To the reader: each result here is what a machine-learned model estimates the named functional would give, not a calculation or measurement. Some random noise has been added.

ML-estimated HSE06 neutral complex binding energy for ZnS with P occupying one S site sitting right next to the Sr_Zn substitutional defect: about 0.4 eV.
Our ML-estimated HSE06 estimate of the binding energy (energy released when two neutral defects form a neutral pair) for a single Nb adatom next to the B adatom in monolayer MoTe2 is 1.04 eV.
This section concerns the first-neighbour pair formed by N substituting for O and the Ni_i defect in zircon, ZrSiO4 (remark: all defects neutral), whose defect-pair binding energy in ML-estimated HSE06 is 5.0 eV.
If ML-estimated HSE06 is used for the Pd interstitial and a single Ca atom replacing B side by side in bulk hexagonal BN, the resulting neutral-state binding energy is 5.0 eV.
Property: neutral complex binding energy; system: the nearest-neighbour configuration of the Co_i defect and Te on the O sublattice in polar orthorhombic HfO2; ML-estimated HSE06 value: about 0.4 eV.
Note on substitutional P on the Al site as a nearest neighbour of the Cl interstitial in zinc-blende AlAs: binding energy (drop in energy from two distant neutral defects to one neutral pair) with ML-estimated HSE06 is about 1.2 eV.
We report the ML-estimated HSE06 defect-pair binding energy for the 1NN complex of an extra Cu atom between lattice sites with Ga on the Al sublattice in α-Al2O3 (remark: all defects neutral) as 1.0 eV.
The ML-estimated HSE06 prediction for the pair binding energy (neutral charge states, negative if unbound) of a defect pair in GeO2 (P3121) with Sc at an interstitial site next to Se substituting for O is -0.22 eV.
Checked the ML-estimated HSE06 neutral complex binding energy for the nearest-neighbour pair of one Na atom adsorbed on the sheet and an added Ag atom on top of the layer in monolayer MoS2 and got 1.07 eV.
Method: ML-estimated HSE06; property: binding energy (drop in energy from two distant neutral defects to one neutral pair); structure: the nearest-neighbour pair of the Sb_O substitutional defect and interstitial Sc in θ-Al2O3; value: 4.4 eV.
For La2O3 (P-3m1) with Co at an interstitial site sitting right next to Si on the O sublattice (remark: all defects neutral), the ML-estimated HSE06 defect-pair binding energy is 3.5 eV.
Note that the ML-estimated HSE06 association energy (energy released on pairing, with all species neutral) for the Nb-on-Ti substitution directly beside the Cr_Ti substitutional defect in TiO2 (P42/mnm) is 2.7 eV.
The ML-estimated HSE06 data give the defect binding energy (pair and separate parts all uncharged, positive means bound) for a pair of adjacent defects in GaSb (F-43m) comprising the Se_Sb substitutional defect and the Sb monovacancy as about 1.8 eV.
Next is the Sb_Si substitutional defect as a nearest neighbour of As occupying one O site in orthorhombic Si2N2O (remark: all defects neutral), where ML-estimated HSE06 puts the defect-defect binding energy at 5.18 eV.
